Rough figures, taken from calculations and perturbed at random

[approximate HSE06] zinc-blende GaAs, Sn on the Ga sublattice and Cu at a site normally held by Ga on neighbouring sites (remark: at or just beyond a band edge in HSE06): +1/0 charge-state transition energy above the VBM = 0 eV
[approximate HSE06] 2H-WSe2 (P63/mmc), nearest-neighbor pair of a H atom at an interstitial site and an O_Se substitution: ε(+1/0) − E_V = 1.44 eV
[approximate HSE06] β-Ga2O3 (C2/m), 1NN complex of one N atom in place of a host O atom with a single Be atom replacing Ga: transition level for -1/-2 relative to the VBM = 3.61 eV
[approximate HSE06] polar orthorhombic HfO2 (Pca21), complex of substitutional Ti on the Hf site and an empty Hf lattice site at nearest-neighbour separation (remark: Ti_Hf–v_Hf(+2) can rearrange into a lower defect; the host may rearrange around Ti_Hf–v_Hf(+2); the host may rearrange around Ti_Hf–v_Hf(0); Ti_Hf–v_Hf can rearrange into a lower defect): +2/0 thermodynamic level (from VBM) = 0.52 eV
[approximate HSE06] zircon (ZrSiO4), Al on Si's site next to N on O's site (remark: Al_Si–N_O(+4) has rearranged away from the named sites): transition level above valence band (+4/+3) = 1.1 eV
[approximate HSE06] bixbyite Y2O3, F_O-Ge_Y pair: transition level above valence band (-1/-2) = 5.67 eV
[approximate HSE06] sphalerite ZnSe, single H interstitial next to a vacant Zn site (remark: the host may rearrange around v_Zn–H_i(+1)): transition level above valence band (+1/-1) = -0.6 eV
[approximate HSE06] wurtzite ZnO, S on the O sublattice in the first coordination shell of Mg at a site normally held by Zn: ε(+2/0) referenced to the valence band edge = -0.08 eV
[approximate HSE06] cubic InP (F-43m), nearest-neighbor pair of an In vacancy and Be in place of one In atom (remark: Be_In–v_In(0) can rearrange into a lower defect; the host may rearrange around Be_In–v_In(0); Be_In–v_In can rearrange into a lower defect): thermodynamic 0/-3 level above the valence band = 1.28 eV
[approximate HSE06] quartz-type GeO2, nearest-neighbour configuration of substitutional Hf on the Ge site and Y occupying one Ge site (remark: the host may rearrange around Hf_Ge–Y_Ge(+1); a lower state of Hf_Ge–Y_Ge(+1) may be missing; the host may rearrange around Hf_Ge–Y_Ge(+2)): transition level above valence band (+2/+1) = 0.28 eV
[approximate HSE06] θ-Al2O3 (C2/m), one Si atom in place of a host Al atom with a vacancy left by a missing O atom as its nearest neighbour (remark: Si_Al–v_O(-4) can rearrange into a lower defect; some electrons of Si_Al–v_O(-4) may be the host's own; Si_Al–v_O(-4) may not be converged): transition level above valence band (-1/-4) = 6.08 eV
[approximate HSE06] monoclinic ZrO2 (P21/c), C replacing an O atom paired with a Hf atom occupying a Zr site: (+1/-2) level measured from the valence band maximum = 3.22 eV
[approximate HSE06] HfZrO4 (Pc), La_Zr-Ti_Hf complex, an ordered alloy: transition level above valence band (-2/-3) = 5.82 eV
[approximate HSE06] cubic diamond (C), substitutional Ge on the C site with the Mg-on-C substitution as its nearest neighbour: thermodynamic charge transition level (0/-1) from the valence band = 4.77 eV
[approximate HSE06] cubic BN, vacancy of N next to interstitial H (remark: v_N–H_i can rearrange into a lower defect): energy of the +1/0 transition above the valence band top = 3.82 eV
[approximate HSE06] beta-Si3N4 (P63/m), complex of substitutional O on the N site and a vacancy on the Si sublattice at nearest-neighbour separation (remark: the host may rearrange around O_N–v_Si(0); the host may rearrange around O_N–v_Si(-1); O_N–v_Si can rearrange into a lower defect): location of ε(0/-1) above the valence band edge = 1.8 eV